Surrogate-model predictions

formula & space group & case & method & result \\
\hline
c-BN & - & Be(B)-Mo(B) associate & ML-HSE & pairing energy (Be(B)′ + Mo(B)× ⇌ (Be(B)–Mo(B))′, isolated defects minus complex) 0.28 eV \\
cubic In₂O₃ & - & defect pair of nitrogen in an interstitial position and vanadium in an interstitial position & ML-estimated HSE & pairing energy (Nᵢ× + vanadiumᵢ•• ⇌ (Nᵢ–vanadiumᵢ)••, isolated defects minus complex) 2.04 eV \\
β-Si₃N₄ & P6₃/m & Te(N)-Ti(Si) associate & estimated HSE & pairing energy (neutral pair from neutral constituents, isolated defects minus complex) 2.68 eV \\
wurtzite GaN & - & Hf(Ga)-Ti(Ga) associate & ML-HSE & pairing energy (Hf(Ga)• + Ti(Ga)• ⇌ (Hf(Ga)–Ti(Ga))••, isolated defects minus complex) -0.35 eV \\
monoclinic ZrO2 & P21/c & Zn on Zr's site next to a vacancy of O & ML-estimated HSE & pairing energy (Zn(Zr)′′ + V(O)× ⇌ (Zn(Zr)–V(O))′′, isolated defects minus complex) 0.89 eV \\
α-quartz SiO₂ & P3₂21 & As(Si)-Kᵢ associate & ML-predicted HSE & pairing energy (neutral pair from neutral constituents, isolated defects minus complex) 4.86 eV \\
alpha-Al₂O₃ & R3̄c & Ga(Al)-Clᵢ associate & surrogate HSE & pairing energy (Ga(Al)× + Clᵢ′ ⇌ (Ga(Al)–Clᵢ)′, isolated defects minus complex) 0.37 eV \\
wurtzite ZnO & P63mc & Sc on Zn's site next to a vacancy of O & ML-predicted HSE & pairing energy (EF at the CBM, isolated defects minus complex) -0.37 eV \\
ferroelectric orthorhombic HfO₂ & - & Al(Hf)-Sr(Hf) associate & ML-predicted HSE & pairing energy (Al(Hf)′ + Sr(Hf)× ⇌ (Al(Hf)–Sr(Hf))′, isolated defects minus complex) 1.49 eV \\
4H-SiC & P6₃mc & Mg(Si)-Nᵢ associate & ML-predicted HSE & pairing energy (Mg(Si)′′ + Nᵢ× ⇌ (Mg(Si)–Nᵢ)′′, isolated defects minus complex) 0.53 eV \\
zinc-blende Si₀.₅Ge₀.₅ & - & P(Si)-Sn(Si) associate, modeled as an ordered alloy & surrogate HSE & pairing energy (EF at midgap, isolated defects minus complex) 0.03 eV \\
zinc-blende GaAs & - & Ca(Ga)-Fᵢ associate & ML-estimated HSE & pairing energy (neutral pair from neutral constituents, isolated defects minus complex) 1.06 eV \\
cubic BAs & - & Ga(As)-P(As) associate & ML-HSE & pairing energy (neutral pair from neutral constituents, isolated defects minus complex) 0.16 eV \\
InGaZnO4 & P2/m & S on O's site next to interstitial O, an ordered alloy & surrogate HSE & pairing energy (S(O)•••• + Oᵢ× ⇌ (S(O)–Oᵢ)••••, isolated defects minus complex) 1.51 eV \\
rutile GeO₂ & P4₂/mnm & Zn(Ge)-Zr(Ge) associate & ML-HSE & pairing energy (EF at midgap, isolated defects minus complex) 0.2 eV \\
diamond cubic Si & - & P(Si)-Pd(Si) associate & ML-HSE & pairing energy (P(Si)• + Pd(Si)× ⇌ (P(Si)–Pd(Si))•, isolated defects minus complex) 0.54 eV \\
fluorite CeO₂ & - & In(Ce)-Ta(Ce) associate & surrogate HSE & pairing energy (neutral pair from neutral constituents, isolated defects minus complex) 2.97 eV \\
cubic CaF₂ & - & B(Ca)-Si(Ca) associate & ML-estimated HSE & pairing energy (B(Ca)• + Si(Ca)•• ⇌ (B(Ca)–Si(Ca))•••, isolated defects minus complex) 0.4 eV \\
2H-WS₂ & P6₃/mmc & Al(W)-Na(W) associate & ML-predicted HSE & pairing energy (neutral pair from neutral constituents, isolated defects minus complex) 0.95 eV \\
ZrSiO4 & I41/amd & Cu on Zr's site next to Mg on Zr's site & ML-estimated HSE & pairing energy (Cu(Zr)′ + Mg(Zr)′ ⇌ (Cu(Zr)–Mg(Zr))′′, isolated defects minus complex) 0.53 eV \\
anatase TiO₂ & I4₁/amd & Cuᵢ-Hᵢ associate & ML-HSE & pairing energy (EF at the CBM, isolated defects minus complex) 0.04 eV \\
zinc-blende InP & F-43m & B on In's site next to Nb on In's site & ML-estimated HSE & pairing energy (B(In)× + Nb(In)× ⇌ (B(In)–Nb(In))×, isolated defects minus complex) 0.07 eV \\
ordered Hf₀.₅Zr₀.₅O₂ & Pc & Ti(Zr)-W(Zr) associate, modeled as an ordered alloy & surrogate HSE & pairing energy (Ti(Zr)• + W(Zr)•• ⇌ (Ti(Zr)–W(Zr))•••, isolated defects minus complex) 0.04 eV \\
sinoite (Si₂N₂O) & - & O(N)-Naᵢ associate & ML-predicted HSE & pairing energy (EF at the VBM, isolated defects minus complex) -1.11 eV \\